# Properties predicted by machine learning (not first-principles results)

formula, space group, system, theory, result
triclinic C9H6O2, P-1, "single H ↔ C site swap, charge: 0", ML-r²SCAN, energy to exchange two nearby atoms 1.01 eV
hexagonal Np6FeTe2(11-20), P-62m, -, ML-r²SCAN, work function 3.15 eV